Output of a DFT surrogate for known or invented materials

| Formula | Symmetry | System | Theory | Result |
|---|---|---|---|---|
| Au12 Cu6 Ga1 | R3̄ | (0001) facet | an ML model of the study of adsorption in HSE06+D4 (starting from r2SCAN's structures) | energy of adsorption of sulfur from D4-corrected HSE06 -0.55 eV |
| Ca1 O4 Pd3 | Pm3̄n | (2 1 1) facet | ML-r²SCAN | CO adsorption energy using the regularized-restored SCAN (r²SCAN) functional -2.03 eV |